# ML estimates for materials that may not exist

- Sr2Pd3Cu (Fmmm): ML-DFT-r2SCAN resistivity times mean free path along worst axis 29 ×10⁻¹⁶ Ω m²
- K2ZrAs2S6 (P-3): ML-r2SCAN with spin–orbit coupling valence spin splitting coefficient α 0.000 eV Å
- CsSr(ClO2)3 (R3, #146): ML-DFT-r2SCAN largest harvesting figure 0.4 GPa
- intermetallic Mg2PdBi (Pmma, #51): ML-DFT-r2SCAN absorption of a small sphere in water (700 to 1350 nm) 3.4 μm²/μm³
- Sr3H5Cl (Cmcm, #63): ML-DFT-r2SCAN density 3.3 g/cm³
- Li2MnSnAs2S2 (C2, #5), calculated at 300 K: ML-DFT-r2SCAN isochoric heat capacity 1.7 MJ/(m³ K)
- LaTaS4 (I41/amd): ML-r2SCAN+rVV10 density 4.6 g/cm³
- calcium gallium nitride (CaGa2N2) (R-3m, #166), C at the N position (CN): ML-DD-RSH-CAM (remark: further charges may be stable) transition level below conduction band (+1/0) 2.3 eV
- SnAs2Se3S3 (R3, #146): ML-r2SCAN+rVV10 and r2SCAN largest shear d 11 pC/N
- intermetallic La5Au2In (P2/c, #13): ML-DFT-r2SCAN (remark: probably metallic, and in good metals electrons carry most of the heat) minimum lattice thermal conductivity 0.30 W/(m K)
- intermetallic Ca6ZrLa (I4/mmm, #139): ML-DFT-r2SCAN highest plasma frequency 2.1 eV
- intermetallic Zr4Ta3Rh (Pmmm, #47): ML-DFT-r2SCAN formation energy with spin-orbit coupling -0.1 eV/atom
- Ni4AsGe3 (P-6m2, #187): ML-DFT-r2SCAN (remark: probably metallic, and in good metals electrons carry most of the heat) minimum lattice thermal conductivity 1.1 W/(m K)
- Al4Si3O12 (I4122), at 300 K: ML-DFT-r2SCAN four phonon percent of heat carrying phonons scattering 4.4
- SrFe(VO4)2 (P-1): ML-r2SCAN+U gap slope with pressure 1 meV/GPa
- lutetium scandium carbide (Lu3Sc3C4) (R-3m, #166): ML-r2SCAN+rVV10 permittivity at 633 nm (ε2) 13